Machine-learning estimates, not calculations

Within estimated HSE06 hybrid DFT, a Ti$_\text{Mo}$-Al$_\text{Mo}$ pair in molybdenite (molybdenum disulfide) (P6$_{3}$/mmc) is found to have a pairing energy (positive = bound) for Al$_\text{Mo}$′ + Ti$_\text{Mo}$′ ⇌ (Al$_\text{Mo}$-Ti$_\text{Mo}$)′′ of -0.04 eV.
Within estimated HSE06 hybrid DFT, Y on Ga's site next to interstitial Cu in wurtzite GaN (P63mc) is found to have a pairing energy (positive = bound) for Y$_\text{Ga}^{×}$ + Cu$_\text{i}$′ ⇌ (Y$_\text{Ga}$-Cu$_\text{i}$)′ of 0.43 eV.
Within ML-predicted HSE06 hybrid DFT, Sn on Ge's site next to interstitial Be in diamond-cubic Ge (Fd-3m) (remark: shallow levels aren't counted) is found to have a (2+/0) transition level above the valence band of 0.33 eV.
Within surrogate HSE06 hybrid DFT, Ni on Al's site next to W on Al's site in α-Al2O3 (R-3c) is found to have a pairing energy (positive = bound) for Ni$_\text{Al}$′′′ + W$_\text{Al}$′′ ⇌ (Ni$_\text{Al}$-W$_\text{Al}$)′′′′′ of -0.37 eV.
Within ML-HSE06 hybrid DFT, a Li$_\text{In}$-B$_\text{In}$ pair in InP (indium phosphide) is found to have a pairing energy (positive = bound) for neutral pair from neutral constituents of 0.23 eV.
Within ML-predicted HSE06 hybrid DFT, a K$_\text{i}$-Mn$_\text{Ge}$ pair in rutile germanium dioxide (remark: shallow levels aren't counted) is found to have a (2+/+) double donor level above the valence band of 0.87 eV.
A C$_\text{i}$-Va$_\text{Ga}$ pair in monoclinic gallium oxide was studied in ML-predicted HSE06 hybrid DFT, where its pairing energy (positive = bound) for Va$_\text{Ga}$′′ + C$_\text{i}^{••}$ ⇌ (Va$_\text{Ga}$-C$_\text{i}$)$^{×}$ equals 4.67 eV.
Interstitial bismuth diffusion in Y$_{2}$O$_{3}$ (yttrium oxide) (Ia$\bar{3}$) (bixbyite, singly negative) was studied in surrogate HSE06 hybrid DFT, where its migration barrier equals 1.27 eV.
Within estimated HSE06 hybrid DFT, K on Zr's site next to interstitial H in HfZrO4 (Pc) (an ordered alloy) is found to have a pairing energy (positive = bound) for neutral pair from neutral constituents of 4.78 eV.
A P$_\text{Si}$-In$_\text{C}$ pair in 4H-silicon carbide was studied in ML-estimated HSE06 hybrid DFT, where its pairing energy (positive = bound) for neutral pair from neutral constituents equals 2.94 eV.
A Mg$_\text{W}$-Fe$_\text{W}$ pair in 2H-tungsten disulfide (P6$_{3}$/mmc) was studied in ML-estimated HSE06 hybrid DFT (remark: shallow levels aren't counted), where its (0/-) acceptor level above the valence band equals 0.41 eV.
A Mn$_\text{i}$-F$_\text{i}$ pair in ZnO (zinc oxide) was studied in ML-predicted HSE06 hybrid DFT (remark: shallow levels aren't counted), where its (2+/+) double donor level above the valence band equals 0.83 eV.
A C$_\text{As}$-Ba$_\text{Al}$ pair in AlAs (aluminum arsenide) was studied in estimated HSE06 hybrid DFT, where its pairing energy (positive = bound) for Ba$_\text{Al}$′ + C$_\text{As}$′ ⇌ (Ba$_\text{Al}$-C$_\text{As}$)′′ equals 0.02 eV.
Ti on Zr's site next to interstitial Zr in monoclinic ZrO2 (P21/c) was studied in estimated HSE06 hybrid DFT, where its pairing energy (positive = bound) for E$_{F}$ = E$_{v}$ + E$_{g}$/2 equals 0.75 eV.
Within surrogate HSE06 hybrid DFT, a H$_\text{i}$-F$_\text{Sb}$ pair in GaSb (gallium antimonide) is found to have a pairing energy (positive = bound) for neutral pair from neutral constituents of 1.71 eV.
Within estimated HSE06 hybrid DFT, a Sc$_\text{Si}$-Ag$_\text{Si}$ pair in low quartz (silica) is found to have a pairing energy (positive = bound) for Ag$_\text{Si}$′′′ + Sc$_\text{Si}$′ ⇌ (Ag$_\text{Si}$-Sc$_\text{Si}$)′′′′ of -1.9 eV.